# Output of a DFT surrogate for known or invented materials (not calculations)

At the ML-r²SCAN, from the Fermi surface level, Fe₁₉GaN₅ [P4/m] shows an average plasma frequency of 2.54 eV.
At the ML-r²SCAN+rVV10 level, Rb3La2BiSe6 [C2/m] shows a m_e* of 1.08 m_e.
According to ML-r²SCAN+rVV10, Cs₄Au₂BiAg [Amm2] has a hole effective mass of 1.41 m_e.
According to ML-DFT-r2SCAN, ordered TiSi₀.₅Ge₀.₅O₄ [P-1] has a m_e* of 3.1 m_e.